Estimates for ideal, clean interfaces

CrB4(100) (Pnnm) with a Ni3Sn4(001) (C2/m) overlayer | ML-r²SCAN+rVV10 | work of separation 3.51 J/m²
NbB(111) (Cmcm) with a TbMg(110) (Pm-3m) overlayer | ML-r²SCAN+rVV10 | work of separation 3.01 J/m²
K2HgO2(110) (I4/mmm) with a Ta2N(11-2-1) (P-31m) overlayer | ML-r²SCAN+rVV10 (remark: this method failed a lab check: work of separation) | work of separation 2.25 J/m²
P63/mcm Zr5Si3(10-10) on Im-3m V(110) | ML-r²SCAN+rVV10 | work of separation 4.3 J/m²
CdSe(100) (F-43m) with a ZnF2(100) (P42/mnm) overlayer | ML-r²SCAN+rVV10 | work of separation 0.37 J/m²
AuSn4(110) (Ccce) with an IrGe(001) (Pnma) overlayer | ML-r²SCAN+rVV10 | work of separation 1.99 J/m²
Ca4Al6O13(100) (I-43m) with a CoPt(001) (P4/mmm) overlayer | ML-r²SCAN+rVV10 (remark: this method failed a lab check: work of separation) | work of separation 0.7 J/m²
Fe(110) (Im-3m) with a Hf5Ge3(10-10) (P63/mcm) overlayer | ML-r²SCAN+rVV10 | work of separation 4.34 J/m²